Surrogate-model predictions

- monoclinic CuAl(001)/tetragonal Sr₂ZnN₂(001) interface: ML-estimated r2SCAN+rVV10 (remark: this method failed a lab check: work of separation) work of separation 1.64 J/m²
- hexagonal Zr₂InN(0001)/cubic SrTiO₃(100) interface: ML-estimated r2SCAN+rVV10 (remark: this method failed a lab check: work of separation) work of separation 3.12 J/m²
- Tl(0001) on CeO2(111) (fluorite structure): ML-estimated r2SCAN+rVV10 (remark: this method failed a lab check: a work of adhesion's change between two substrates) work of separation 0.7 J/m²
- orthorhombic ZrSi(001)/orthorhombic Nb₃B₄(001) interface: ML-estimated r2SCAN+rVV10 work of separation 3.36 J/m²
- tetragonal Zr₂Si(101)/hexagonal YCu₅(101̄0) interface: ML-estimated r2SCAN+rVV10 work of separation 2.97 J/m²
- I4/mmm Hf3Te2(001) on P6/mmm BaAg5(11-21): ML-estimated r2SCAN+rVV10 work of separation 0.78 J/m²
- hexagonal NbN(101̄0)/cubic YNiSb(110) interface: ML-estimated r2SCAN+rVV10 (remark: this method failed a lab check: work of separation) work of separation 1.81 J/m²
- cubic Rh₂P(100)/hexagonal Sc₅Si₃(101̄0) interface: ML-estimated r2SCAN+rVV10 work of separation 4.76 J/m²
- cubic ScPt₃(100)/cubic ScAuSn(100) interface: ML-estimated r2SCAN+rVV10 (remark: this method failed a lab check: work of separation) work of separation 3.25 J/m²
- hexagonal TiSe(101̄0)/orthorhombic Ag₃AsS₄(110) interface: ML-estimated r2SCAN+rVV10 (remark: this method failed a lab check: work of separation) work of separation 1.5 J/m²
- Ti-terminated Ti₂AlN(0001) (211 MAX structure) covered by Sc(0001): ML-estimated r2SCAN+rVV10 (remark: this method has passed no lab check, and failed one on pairs that react) work of separation 3.6 J/m²
- cubic SrMg(111)/cubic TiPtGe(110) interface: ML-estimated r2SCAN+rVV10 (remark: this method failed a lab check: work of separation) work of separation 2.31 J/m²